compound; space group; theory; direct absorption at 589 nm [per μm]
monoclinic Br6K3Pa; P21/c, monoclinic; ML-r²SCAN+rVV10 shifted to the HSE06 gap; 0.2
hexagonal Cl7Cs3Ta; P63/m, hexagonal; ML-r²SCAN+rVV10 shifted to the HSE06 gap; 0.0